Formula, Symmetry, System, Functional, Result
Mg3Ni4O8, R-3m, -, ML-r2SCAN+U, ΔE_f -1.83 eV per atom
Sc3Ni3Si, C2/m, (001) surface, ML-r²SCAN, work function 3.29 eV
SnNb2O6, Pbcn, -, ML-r2SCAN+U, hole effective mass 2.18 m₀
K3NpF8, I4/mmm, -, ML-HSE, estimated band gap 3.08 eV